Machine-learning estimates, not calculations

[surrogate r2SCAN+rVV10] cubic NaCl(110) covered by hexagonal LiPd(0001) (remark: this method failed a lab check: work of separation): work of separation = 0.56 J/m²